Approximate values from a learned model for possibly hypothetical materials (not first-principles results).

Task: estimate the ML-r2SCAN+rVV10 result for triclinic Si15H24C9S2N2O9 (P-1).
Answer: conduction-band effective mass 2.38 m0

Task: estimate the ML-r2SCAN+rVV10 result for rhombohedral Ag8LiNaTe3I16 (R3).
Answer: conduction-band effective mass 1.24 m0

Task: estimate the ML-r2SCAN+rVV10 result for monoclinic SnCdAc2Br2Cl2 (C2/c).
Answer: conduction-band effective mass 0.48 m0

Q: What does ML-r2SCAN+U+rVV10 give for Al2FeCl4F4 (C2/m)?
A: The conduction-band effective mass is 33 m0.

Q: What does ML-HSE06 with spin-orbit coupling where it matters, over all directions give for Ba7Zn3O10 (P-6m2)?
A: The conduction-band effective mass is 0.51 m0.

Q: What does ML-r2SCAN+U give for orthorhombic MnBaO2At (Cmcm)?
A: The conduction-band effective mass is 2.71 m0.

Q: What does ML-DFT-r2SCAN give for Nb2CoMnGe2 (Pm)?
A: The conduction-band effective mass is 0.72 m0.

Task: estimate the ML-r2SCAN+rVV10 result for cubic Sn8MgN16 (I-43m).
Answer: conduction-band effective mass 0.41 m0

Task: estimate the ML-r2SCAN+U result for cubic SnMnF6 (Fm-3m).
Answer: conduction-band effective mass 0.58 m0

Q: What does ML-DFT-r2SCAN give for trigonal WZn12AlMg3GdO21 (P3)?
A: The conduction-band effective mass is 0.37 m0.

Task: estimate the ML-r2SCAN+U result for cubic Cr3GeBr3O4F9 (Fm-3m).
Answer: conduction-band effective mass 5.9 m0

Task: estimate the ML-r2SCAN+U result for rhombohedral MnMg2GeO6 (R3).
Answer: conduction-band effective mass 2.56 m0

Task: estimate the ML-r2SCAN+rVV10 result for Cs5SbO (Immm).
Answer: conduction-band effective mass 0.267 m0

Q: What does ML-DFT-r2SCAN give for tetragonal Cu2BiNaF8 (I422)?
A: The conduction-band effective mass is 19.2 m0.

Q: What does ML-r2SCAN+rVV10 give for Ba4GeTe2 (I-42d)?
A: The conduction-band effective mass is 0.63 m0.

Q: What does ML-DFT-r2SCAN give for LiPaCTe (R-3m)?
A: The conduction-band effective mass is 1.85 m0.